compound & space group & functional & ΔE$_f$ [eV per atom] \\
\hline
Hf2Sn & Pnma & ML-r2SCAN+rVV10 & -0.35 \\
CrPt$_4$P$_3$ & P4/mmm, tetragonal & ML-r2SCAN & -0.40 \\
K$_6$HF$_5$ & C2/m, monoclinic & ML-r2SCAN & -2.50 \\
Ni2GeP & Pbcm & ML-r2SCAN & -0.35 \\